Estimates for ideal, clean interfaces

Crystal, Functional, Work of separation (WoS) [J m⁻²]
cubic GaP(100) with a tetragonal ZnGeP2(100) overlayer, ML-r2SCAN+rVV10, 2.47